La<sub>2</sub>Gd<sub>6</sub>Rh<sub>7</sub>RuO<sub>24</sub> [No. 148] by ML-DFT-HSE06 => E<sub>f</sub> -2.27 eV/atom
SrV<sub>2</sub>Se<sub>6</sub> [No. 2], neutral vanadium vacancy, vanadium-rich environment by ML-r2SCAN+U => formation energy 3.67 eV